Machine-learning estimates, not calculations

| Compound | Symmetry | System | Theory | Result |
|---|---|---|---|---|
| sapphire (Al2O3) | - | complex formed by a Be dopant on an Al site and an O self-interstitial (Be_{Al}–O_{i}) | ML-estimated hybrid DFT (HSE06) | complex binding energy (isolated defects minus complex) for Fermi energy at mid-gap 0.65 eV |
| 4H-SiC | #186 | complex formed by a Cl dopant on a C site and interstitial Be (Cl_{C}–Be_{i}) | ML-estimated hybrid DFT (HSE06) | complex binding energy (isolated defects minus complex) for (Cl_{C}–Be_{i})^5+ from Cl_{C}^3+ + Be_{i}^2+ -2.45 eV |
| HfO2 | Pca21 | S on O's site next to W on Hf's site | surrogate hybrid DFT (HSE06) | complex binding energy (isolated defects minus complex) for neutral defects 0.7 eV |
| ZB GaAs | - | complex formed by a Se dopant on an As site and interstitial K (Se_{As}–K_{i}) | estimated hybrid DFT (HSE06) | complex binding energy (isolated defects minus complex) for Fermi energy at the valence band edge -0.35 eV |
| α-quartz SiO2 | #154 | complex formed by interstitial Na and an O self-interstitial (Na_{i}–O_{i}) | ML-hybrid DFT (HSE06) | complex binding energy (isolated defects minus complex) for (Na_{i}–O_{i})^0 from Na_{i}^+ + O_{i}^- 1.59 eV |
| wurtzite GaN | #186 | complex formed by a Hf dopant on a Ga site and interstitial O (Hf_{Ga}–O_{i}) | ML-predicted hybrid DFT (HSE06) | complex binding energy (isolated defects minus complex) for Fermi energy at the conduction band edge 1.67 eV |
| diamond cubic Si | - | complex formed by a substitutional Ga dopant and a substitutional Se dopant (GaSi–SeSi) | estimated hybrid DFT (HSE06) | complex binding energy (isolated defects minus complex) for (Ga_{Si}–Se_{Si})^0 from Ga_{Si}^- + Se_{Si}^+ 0.99 eV |
| wurtzite ZnO | #186 | complex formed by a Cu dopant on a Zn site and a Fe dopant on a Zn site (CuZn–FeZn) | ML-estimated hybrid DFT (HSE06) | complex binding energy (isolated defects minus complex) for Fermi energy at mid-gap 0.24 eV |
| zincblende SiGe | - | complex formed by a Ga dopant on a Si site and a Sn dopant on a Si site (GaSi–SnSi), compositionally ordered alloy | ML-hybrid DFT (HSE06) | complex binding energy (isolated defects minus complex) for Fermi energy at the conduction band edge -0.02 eV |